# Output of a DFT surrogate for real and hypothetical materials

Al2ZnMn8 (C2/m) was studied in ML-r2SCAN meta-GGA, where its DFT+SOC formation energy equals -0.1 eV/atom.

Within ML-r2SCAN meta-GGA, La4CsSbS2O7 (P1) is found to have a DFT+SOC formation energy of -2.9 eV/atom.

Al3Hf5 (P4/mmm) was studied in ML-r2SCAN meta-GGA, where its DFT+SOC formation energy equals -0.3 eV/atom.

Within ML-r2SCAN meta-GGA, Tb2Cs2In (P4/mbm) is found to have a DFT+SOC formation energy of -0.1 eV/atom.